Surrogate-model predictions

surrogate r2SCAN+rVV10 run on tetragonal FePd (001)/CsCl-type SmRh (110) finished: ideal work of separation = 3.29 J m⁻²
surrogate r2SCAN+rVV10 run on cubic AuZn (111)/perovskite Ti3AlC (111) finished: ideal work of separation = 3.21 J m⁻²